# Approximate values from a learned model (not calculations)

ML-r²SCAN+U gives Sn5MoPb15O28 (P21/c) a bulk-to-shear modulus ratio of 1.9.
ML-r²SCAN+rVV10 gives C$_{26}$H$_{22}$CuN$_{4}$F$_{10}$ (P$\bar{1}$, no. 2) a bulk-to-shear modulus ratio of 2.5.
ML-r2SCAN gives ordered Mg$_{0.8}$Zn$_{1.2}$Al$_{0.4}$Ga$_{0.6}$ (Immm, no. 71) a bulk-to-shear modulus ratio of 2.3.
ML-r2SCAN predicts that TiSc5B6 (C2/m) has a bulk-to-shear modulus ratio of 1.17.
ML-r2SCAN predicts that Zr4Zn2TeO11 (P2/c) has a bulk-to-shear modulus ratio of 2.6.
ML-r2SCAN predicts that NbTa5Ir2 (P-4m2) has a bulk-to-shear modulus ratio of 2.0.
ML-r2SCAN gives ScSb$_{2}$ (Pnnm, no. 58) a bulk-to-shear modulus ratio of 2.0.
ML-r2SCAN predicts that Sc$_{3}$Gd$_{3}$IrCuZn (P$\bar{6}$, no. 174) has a bulk-to-shear modulus ratio of 2.8.